Estimates for ideal, clean interfaces

We ran estimated r²SCAN+rVV10 on Fd-3m YPt2(110) on P4/mmm CoPt(101) and found that its work of separation is 3.2 J/m^2.

When P6/mmm VB2(10-11) on R-3m Ti5Al2C3(0001) is calculated with estimated r²SCAN+rVV10, the work of separation is 4.7 J/m^2.

When P6/mmm ThNi2(10-10) on Imm2 Cu2SnTe3(010) is calculated with estimated r²SCAN+rVV10, the work of separation is 1.93 J/m^2.

When Fd-3m LaMg2(110) on Fm-3m PbS(110) is calculated with estimated r²SCAN+rVV10 (remark: this method failed a lab check: work of separation), the work of separation is 1.49 J/m^2.

We ran estimated r²SCAN+rVV10 on A15 W(110)/cubic NaCl(110) (remark: this method failed a lab check: work of separation) and found that its work of separation is 0.73 J/m^2.

When γ-Ni(100)/L12 ScRh₃(110) is calculated with estimated r²SCAN+rVV10, the work of separation is 3.94 J/m^2.

We ran estimated r²SCAN+rVV10 on Pm-3m LaPd3(111) on P63/mmc Al5C3N(0001) (remark: this method failed a lab check: work of separation) and found that its work of separation is 1.53 J/m^2.

We ran estimated r²SCAN+rVV10 on cubic RuAl(111)/body-centered cubic Li(110) and found that its work of separation is 2.82 J/m^2.

We ran estimated r²SCAN+rVV10 on tetragonal La₂O₂Te(101)/cubic Ge(111) and found that its work of separation is 0.68 J/m^2.

When cubic RhSi(111)/cubic Tl₂PtCl₆(111) is calculated with estimated r²SCAN+rVV10 (remark: this method failed a lab check: work of separation), the work of separation is 1.24 J/m^2.

We ran estimated r²SCAN+rVV10 on Li(110)/WO₃(1̄01) (remark: this method failed a lab check: a work of adhesion's change between two substrates) and found that its work of separation is 2.07 J/m^2.

When orthorhombic Cu₂SnTe₃(101)/face-centered cubic Rh(110) is calculated with estimated r²SCAN+rVV10, the work of separation is 3.02 J/m^2.

When body-centered cubic Li(110)/Cu3Au-type NbIr₃(100) is calculated with estimated r²SCAN+rVV10, the work of separation is 3.52 J/m^2.

When cubic MgSe(100)/tetragonal AcOCl(001) is calculated with estimated r²SCAN+rVV10, the work of separation is 0.32 J/m^2.

When CsCl-type YbPd(111)/monoclinic Nb₂O₅(100) is calculated with estimated r²SCAN+rVV10 (remark: this method failed a lab check: work of separation), the work of separation is 1.55 J/m^2.

When I4/mcm Ta2Si(101) on P63/mmc MoS2(0001) is calculated with estimated r²SCAN+rVV10 (remark: this method failed a lab check: work of separation), the work of separation is 1.06 J/m^2.

When Fm-3m LaS(100) on Fd-3m LiGa(100) is calculated with estimated r²SCAN+rVV10, the work of separation is 1.42 J/m^2.

When Al₃Sc(111)/polar orthorhombic hafnia-structured ZrO₂(210) is calculated with estimated r²SCAN+rVV10 (remark: this method failed a lab check: a work of adhesion's change between two substrates), the work of separation is 1.42 J/m^2.

We ran estimated r²SCAN+rVV10 on tetragonal CrO₂(110)/tetragonal PdHg(110) and found that its work of separation is 1.27 J/m^2.

We ran estimated r²SCAN+rVV10 on cubic TmMg(100)/tetragonal AgGaSe₂(103) (remark: this method failed a lab check: work of separation) and found that its work of separation is 2.83 J/m^2.

When tetragonal TaRu(111)/C49 ZrSi₂(010) is calculated with estimated r²SCAN+rVV10, the work of separation is 4.94 J/m^2.

We ran estimated r²SCAN+rVV10 on hexagonal MoP(101̄1)/cubic BaSnO₃(100) (remark: this method failed a lab check: work of separation) and found that its work of separation is 2.19 J/m^2.

When cubic ZnSe₂(110)/tetragonal CdSnAs₂(110) is calculated with estimated r²SCAN+rVV10, the work of separation is 0.74 J/m^2.

When Fm-3m TaC(100) on P4/nmm BiOBr(001) is calculated with estimated r²SCAN+rVV10 (remark: this method failed a lab check: work of separation), the work of separation is 0.57 J/m^2.

We ran estimated r²SCAN+rVV10 on monoclinic CuAl(001)/trigonal SrZn₂P₂(0001) (remark: this method failed a lab check: work of separation) and found that its work of separation is 1.63 J/m^2.

When β-Mn-type Mo₃Al₂C(100)/cubic ZrC(100) is calculated with estimated r²SCAN+rVV10, the work of separation is 3.19 J/m^2.

When Immm Nb3B4(001) on Fm-3m Al(100) is calculated with estimated r²SCAN+rVV10, the work of separation is 3.52 J/m^2.

When rhombohedral LiPb(011̄2)/orthorhombic Si₂N₂O(010) is calculated with estimated r²SCAN+rVV10 (remark: this method failed a lab check: work of separation), the work of separation is 1.75 J/m^2.

We ran estimated r²SCAN+rVV10 on pyrochlore Bi₂Ir₂O₇(110)/cubic Ge(110) (remark: this method failed a lab check: work of separation) and found that its work of separation is 2.11 J/m^2.

We ran estimated r²SCAN+rVV10 on hexagonal LiPd(101̄1)/fcc Cu(110) and found that its work of separation is 2.67 J/m^2.

When tetragonal CoSn₂(110)/fcc Cu(111) is calculated with estimated r²SCAN+rVV10, the work of separation is 2.15 J/m^2.

When W5Si3-type V₅Si₃(100)/orthorhombic VB(010) is calculated with estimated r²SCAN+rVV10, the work of separation is 4.97 J/m^2.